Estimates from a network trained on simulations

Ca2BSbN4 [P4_122] / ML-r²SCAN+rVV10 / net moment: 0.000 μB per atom
Cu8Zn8Mn2Li3 [P2_1/m] / ML-DFT-r2SCAN / reflectance (550 nm): 65.4 %